Surrogate-model predictions

Within ML-estimated HSE, Sn on Al's site next to Ti on Al's site in α-Al2O3 (space group R-3c) is found to have a binding energy Eb for (Sn_Al–Ti_Al)[+2] from Sn_Al[+1] + Ti_Al[+1] (positive means attraction) of -0.4 eV. Within estimated HSE, the S-Cd pair (SO–CdZn) in InGaZnO4 (space group P2/m) (modeled as an ordered alloy) is found to have a binding energy Eb for (Cd_Zn–S_O)[+4] from Cd_Zn[0] + S_O[+4] (positive means attraction) of 0.08 eV. The Mn-Lu pair (Mn_i–Lu_Ga) in β-Ga2O3 (space group C2/m) was studied in surrogate HSE (remark: shallow levels aren't counted), where its ε(+1/0) − Ev equals 3.53 eV. Within estimated HSE, interstitial Na next to interstitial vanadium (V, which isn't a vacancy) in diamond-cubic Ge (space group Fd-3m) (remark: shallow levels aren't counted) is found to have an ε(+2/+1) − Ev of 0.36 eV. The P-C pair (PN–CB) in h-BN (space group P63/mmc) was studied in ML-predicted HSE (remark: shallow levels aren't counted), where its ε(0/-1) − Ev equals 3.89 eV. Ag on In's site next to Mn on In's site in zinc-blende InP (space group F-43m) was studied in ML-predicted HSE, where its binding energy Eb for (Ag_In–Mn_In)[+1] from Ag_In[0] + Mn_In[+1] (positive means attraction) equals 0.32 eV. Cu hopping between interstitial positions in 4H-SiC (doubly positive) was studied in surrogate r²SCAN, where its migration barrier equals 1.7 eV. The Co-vacancy pair (Co_i–V_Al) in rhombohedral perovskite LaAlO3 was studied in estimated HSE, where its binding energy Eb for Fermi level in the middle of the gap (positive means attraction) equals 2.57 eV.